Surrogate-model predictions for materials that may not exist

Within an ML model of a learned potential, non-crystalline Ge<sub>39</sub>As<sub>22</sub>S<sub>39</sub> is found to have a density of 3.79 g/cm³.
the MgTe (11-20)/KH (100) interface was studied in ML-r2SCAN+rVV10 with HSE06 band edges, where its valence offset (film less substrate) equals 0.84 eV.
A dilute solid solution of copper in hexagonal Ru (P6<sub>3</sub>/mmc, No. 194) was studied in ML-DFT (r2SCAN), where its heat of solution from its element equals 0.90 eV.
Within ML-r2SCAN with HSE06's shift, non-crystalline Ge<sub>26</sub>As<sub>19</sub>Se<sub>55</sub> (remark: a learned potential made the glass; this method failed a lab check) is found to have an estimated Tauc gap of 1.41 eV.
Within ML-HSE06 with spin-orbit coupling where it matters, averaged at 300 K, AlSiCN (Pmc21) (carriers: holes) is found to have a mean hole mass in HSE06 of 0.74 mₑ.
Ba6CaNi2O9 (I4mm) was studied in ML-r2SCAN+U, with PBEsol+U's ε∞, where its static permittivity equals 31.4.
A (110)-oriented surface of orthorhombic Mg<sub>2</sub>WO<sub>5</sub> (magnesium tungsten oxide) (Cmcm, No. 63) was studied in ML-r2SCAN+rVV10, where its surface energy equals 0.86 J/m2.
Within ML-DFT (r2SCAN), a dilute As solute in Pt (Fm-3m) is found to have a heat of solution from its element of 0.24 eV.
BaMo3O10 (P-62m) was studied in ML-r2SCANh (remark: without LO-TO splitting), where its top optical phonon equals 989 cm-1.
A neutral vacancy on the O sublattice in cubic Ca<sub>2</sub>LuNbO<sub>6</sub> (calcium lutetium niobium oxide) (Fm-3m, No. 225) (O-rich) was studied in ML-DFT (LDA), where its defect formation energy equals 6.38 eV.
rhombohedral ordered In<sub>0.5</sub>Ga<sub>2.5</sub>N<sub>2</sub> (R-3m, No. 166) was studied in ML-DFT (PBEsol), where its shear modulus equals 62 GPa.
the GaSb/ZnMgSe (25% Zn) interface grown on InP(001) was studied in ML-HSE06 with spin–orbit coupling (remark: this method failed a lab check), where its electron barrier from the first layer into the second equals -0.05 eV.
Within ML-r2SCAN+U, triclinic BaCo(NO<sub>4</sub>)<sub>2</sub> (P-1, No. 2) is found to have a bulk modulus of 34.0 GPa.
V<sub>Ni</sub> migration in monoclinic Ce<sub>3</sub>Ni<sub>2</sub>Si<sub>8</sub> (cerium nickel silicide) (C2/m, No. 12) (path: the easiest) was studied in ML-r2SCAN on a learned potential's paths, where its migration barrier equals 1.98 eV.
orthorhombic Ba<sub>3</sub>Ti<sub>2</sub>Ir<sub>2</sub>O<sub>10</sub> (barium titanium iridium oxide) (Cmmm, No. 65) was studied in ML-DFT (r2SCAN), where its energy of formation equals -2.57 eV/atom.
Within ML-r2SCAN+U+rVV10, VSeO4 (P21/c) (at 300 K) is found to have an isotopically pure lattice thermal conductivity of 3.9 W/(m K).
amorphous Mo57Ta26Co17 oxide was studied in ML-DFT (r2SCAN) (remark: a learned potential made the glass), where its static dielectric constant equals 14.2.
SiO<sub>2</sub>/HfO<sub>2</sub> (amorphous, oxide dipole layer with Sc/Nd = 75/25) was studied in ML-DFT (r2SCAN) (remark: a learned potential made the glass; this method failed a lab check; the HfO2 is largely crystalline), where its threshold shift equals -0.256 V.
the SnO<sub>2</sub> (110)–Sn (100) interface was studied in ML-r2SCAN+rVV10 with HSE06 band edges, where its electron barrier equals -0.42 eV.
Within ML-r2SCAN+U, Ga4AsO7 (F-43m) is found to have a bulk modulus of 127 GPa.
amorphous Zn65S35 oxide was studied in ML-DFT (r2SCAN) (remark: a learned potential made the glass), where its static dielectric constant equals 9.1.
Within ML-DFT (r2SCAN), hexagonal ordered Zr<sub>0.5</sub>Ti<sub>0.5</sub>Rh<sub>3</sub> (P6<sub>3</sub>/mmc, No. 194) is found to have an estimated band gap of 0.00 eV.
Within ML-r2SCAN+rVV10 with HSE06 band edges, the CdTe (110)/Cs<sub>2</sub>ZrCl<sub>6</sub> (100) interface, coincidence cell 2 is found to have a valence offset (film less substrate) of 1.76 eV.
Within ML-hybrid DFT (HSE06), a S interstitial in orthorhombic SrGeS<sub>3</sub> (Pnma, No. 62) (remark: further charges may be stable) is found to have a transition level above valence band (+1/0) of 0.65 eV.